Estimated by a model fitted to DFT

With surrogate HSE06, we obtain for an oxygen vacancy beside a P_O substitution in bixbyite Sc2O3 a binding energy (positive if they attract) (between neutral defects) of 2.4 eV. Calculations on the Se_Si substitutional defect next to Ru at a site normally held by Si in 3C-SiC with ML-predicted HSE06 (remark: shallow levels aren't counted) yield a +1/0 level relative to the VBM of 2.1 eV. Calculations on the Mn interstitial in the 0 charge state in monoclinic HfO2 with ML-r2SCAN yield a hopping barrier for long-range diffusion of 2.64 eV. Calculations on Ca substituting for Ge paired with an empty Ge lattice site at nearest-neighbour distance in diamond-cubic Ge with estimated HSE06 yield a defect-pair binding energy for Ca_Ge(-2) + v_Ge(-1) → Ca_Ge–v_Ge(-3) of 1.66 eV. With estimated HSE06, we obtain for the N_i defect and the K_Ge substitutional defect side by side in rutile GeO2 (space group P42/mnm) a charge-neutral pair binding energy of 3.48 eV. Calculations on the Pd_Si-K_i pair in c-Si with surrogate HSE06 (remark: shallow levels aren't counted) yield a +1/0 ionization level above the VBM of 0.54 eV. With estimated HSE06, we obtain for rhenium substituting for zirconium beside gallium on the oxygen site in Hf0.5Zr0.5O2 in hafnia's polar orthorhombic form, with Hf and Zr in alternate (001) planes a binding energy evaluated at the host's own trapped hole's level of -1.19 eV. Calculations on O on the As site paired with a As vacancy carrying total charge -2 in AlAs (zinc-blende) with estimated HSE06 yield an energy barrier for diffusion (excluding formation) of 2.78 eV. With estimated HSE06, we obtain for Ga on Ge's site next to P on Si's site in zinc-blende SiGe (space group F-43m) (an ordered alloy) a binding energy (positive if they attract) (Fermi level at the conduction band's bottom) of 0.63 eV. With ML-predicted HSE06, we obtain for a complex of Be replacing an Al atom and W replacing an Al atom in wurtzite AlN a binding energy for Be_Al(-1) + W_Al(+3) → Be_Al–W_Al(+2) of 1.63 eV. With surrogate HSE06, we obtain for Y on Si's site next to interstitial O in low quartz (SiO2) an association energy for Y_Si(-1) + O_i(-2) → Y_Si–O_i(-3) of -0.79 eV. With surrogate r2SCAN, we obtain for Ca on the Zr site paired with a Zr vacancy [-6] in ZrO2 (tetragonal) a migration barrier of 2.89 eV. With ML-estimated r2SCAN, we obtain for the interstitial Ti atom, q = +4 in C (space group Fd-3m) (diamond-cubic) a migration energy of 2.43 eV. With estimated HSE06, we obtain for Mg on the Al site paired with Mo on the Al site in alpha-Al2O3 (space group R-3c) (remark: shallow levels aren't counted) a thermodynamic -2/-3 level above the valence band of 8.04 eV. With ML-estimated HSE06, we obtain for the Sn-on-Ga substitution and Sn on the Zn sublattice side by side in InGaZnO4 (space group P2/m) (an ordered alloy) a pair binding energy at total charge +3 of -0.66 eV. Calculations on the +1 state of Mo atom at an interstitial site in GaP (zinc-blende) with estimated r2SCAN yield a long-range migration barrier of 1.19 eV. With ML-estimated HSE06, we obtain for a single Cu interstitial and Be at an interstitial site side by side in rock-salt MgO (remark: shallow levels aren't counted) a position of the +4/+3 level above the VBM of 1.66 eV. With estimated HSE06, we obtain for the Ag_Y-W_Y complex in cubic Y2O3 (space group Ia-3) a pair binding energy (Ag_Y(-2) + W_Y(0) → Ag_Y–W_Y(-2)) of 0.34 eV. Calculations on the Zr_B-Na_i pair in zinc-blende BAs with ML-HSE06 (remark: shallow levels aren't counted) yield a +2/0 charge-state transition energy above the VBM of 1.63 eV. With surrogate HSE06, we obtain for a complex of N substituting for O and Sn substituting for Ce in ceria (CeO2) (space group Fm-3m) a binding energy associated with N_O(-1) + Sn_Ce(0) → N_O–Sn_Ce(-1) of 0.45 eV. Calculations on diffusing Ta interstitials in the +3 charge state in WS2 (bulk 2H) with ML-predicted r2SCAN yield a migration energy of 1.46 eV. With ML-estimated HSE06, we obtain for the C_Ga-Hf_Ga complex in wurtzite GaN (space group P63mc) (remark: shallow levels aren't counted) a position of the +1/0 level above the VBM of 3.02 eV. With ML-predicted HSE06, we obtain for a Mg_Ti substitution beside a Br_O substitution in rutile TiO2 a binding energy (positive if they attract) (Br_O(+3) + Mg_Ti(0) → Br_O–Mg_Ti(+3)) of 0.83 eV. Calculations on Si on the Zn site beside Sc substituting for Zn in zinc-blende ZnS (space group F-43m) with ML-predicted HSE06 yield a reaction energy gain for Sc_Zn(+1) + Si_Zn(+2) → Sc_Zn–Si_Zn(+3) of -0.69 eV.